At the ML-r2SCAN level, glassy 57BaO-43SiO₂ (mol%) (remark: a learned potential made the glass) shows a static dielectric constant of 12.
According to ML-r2SCAN+rVV10, monoclinic LiAg₂Cl₆ in P2₁/c, no. 14 has an estimated energy gap of 0.0 eV.
According to ML-r2SCAN with hybrid band edges, amorphous Hf0.7Nb0.3O1.84N0.2 on GaN (remark: a learned potential made the glass; this method failed a lab check) has an electron injection barrier of 0.9 eV.
At the ML-r2SCAN level, orthorhombic SrNiO₂ in I2₁2₁2₁, no. 24 shows an electron band mass of 2.5 m_0.
According to ML-HSE06, La(Ca) in orthorhombic calcium orthostannate in Pbam, no. 55 (remark: further charges may be stable) has a (0/+) CTL above the VBM of 4.5 eV.
At the ML-r2SCAN level, the trigonal Pu₅Te₆(0001) surface in P321, no. 150 shows an electron work function of 4.0 eV.
At the ML-r2SCAN+rVV10 level, rhombohedral BaPtCdSb₂ in R-3m, no. 166 shows a bulk modulus B of 64 GPa.
According to ML-HSE06, BaY2Cr4O16 in C2/c has an estimated energy gap of 3.8 eV.
At the ML-r2SCAN level, a RhIn contact on AlGaN₂(000-1) shows an interfacial energy of 2.2 J m-2.
At the ML model of the study of adsorption in HSE06+D4 (starting from r2SCAN's structures) level, the (110) surface of LaFeAl11 in C2/m shows a HSE06-D4 Ead of H of -0.4 eV.
At the ML-r2SCAN level, tetragonal AgAsGePN₄ in I-4, no. 82 shows an ε_elec from r2SCAN of 6.5.
According to an ML model of the study of adsorption in HSE06 (starting from r2SCAN's structures), the tetragonal ZrTiN₂(1 1 0) surface in P4/mmm, no. 123 has a nitrogen adsorption energy calculated with the HSE06 hybrid functional of 0.7 eV.
According to ML-HSE06, tetragonal K₂Li₃Sr₂Al₃Sb₆ in P-4m2, no. 115 has an estimated energy gap of 0.8 eV.
According to ML-r2SCAN+rVV10, hexagonal Zr₅GeSb₃ in P6₃/mcm, no. 193 has a bulk modulus B of 126 GPa.
According to ML-r2SCAN, V(Ga)[0] in tetragonal K₂GaAlTe₄ in I-42m, no. 121 (Ga-rich chemical potentials) has an E_form of 3.3 eV.
According to ML-r2SCAN, orthorhombic DySc₈H₁₇ in Pmmn, no. 59 has a plasma frequency ωp of 2.6 eV.
At the ML-r2SCAN+rVV10 with HSE06 band edges level, BP(110) (F-43m) covered by Ca₅P₃O₁₂F(10-11) (P6₃/m) shows a VBM of the film relative to the substrate of -2.9 eV.
According to ML-r2SCAN, the triclinic NpCuTe₆Se₅(0 1 0) surface in P-1, no. 2 has an E_surf of 0.1 J m-2.
At the ML-r2SCAN level, orthorhombic Mn₂Cr₃CuP₂N₇ in Amm2, no. 38 shows an average linear thermal expansivity at room temperature of 6 ppm/°C.
According to ML-r2SCAN+rVV10, As₂Te₃(001) (C2/m) with a BaTiO₃(100) (Amm2) overlayer (remark: this method failed a lab check) has an interfacial work of separation of 0.5 J m-2.
According to ML-r2SCAN+rVV10, Sm₂O₂Se(01-11) (P-3m1) with a Nb₄N₅(001) (I4/m) overlayer (remark: this method failed a lab check) has an interfacial work of separation of 1.2 J m-2.
According to ML-r2SCAN, the (310) surface of Cs2Li2ZrTe4 in C222 has a DFT-r2SCAN adsorption energy of atomic oxygen of 0.3 eV.
At the ML model of the study of a defect (r2SCAN+rVV10, against HSE06's band edges) level, Fe(Si) in hexagonal Er₃CuSiS₇ in P6₃, no. 173 (remark: further charges may be stable) shows a defect formation energy E_f (EF at midgap, most favorable chemical potentials) of 0.5 eV.
At the ML-HSE06 + SOC level, the interface of In₀.₈₇₅Ga₀.₁₂₅As with InAs₀.₁₂₅P₀.₈₇₅ on a (110) In₀.₇₅Al₀.₂₅As substrate (remark: this method failed a lab check) shows a VBM of the first layer relative to the second layer of 0.4 eV.
According to ML-r2SCAN with HSE06 band edges, a Be₅Au contact on Si(110), with segregated B (remark: this method failed a lab check) has a barrier height ΦBn of 0.7 eV.
At the ML-r2SCAN level, the tetragonal lanthanum oxytelluride(1 0 1) surface in I4/mmm, no. 139 (from the bulk band edges) shows an ionisation energy of 3.3 eV.
At the ML-r2SCAN+rVV10 level, the CuTe₂Br bilayer (remark: this method failed a lab check) shows a work of adhesion of 0.31 J m-2.
At the ML-r2SCAN+rVV10 level, the Ta₃SiTe₆ bilayer (remark: this method failed a lab check) shows a work of adhesion of 0.36 J m-2.
At the ML-HSE06 level, V(Al) in hexagonal aluminum monosulfide in P6₃/mmc, no. 194 (remark: further charges may be stable) shows a (-/0) CTL above the VBM of 0.5 eV.
According to ML-r2SCAN, a Pd₂As contact on InAlAs₂(001) has an interfacial energy of 0.6 J m-2.
According to ML-r2SCAN with hybrid band edges, monolayer WS₂ with an a-Hf₂Ta₂O₉ overlayer (remark: a learned potential made the glass; this method failed a lab check) has an electron injection barrier of 1.1 eV.
According to ML-r2SCAN, V(Cd)[0] in monoclinic CdZn₇O₈ in Cm, no. 8 (Cd-rich chemical potentials) has an E_form of 5.1 eV.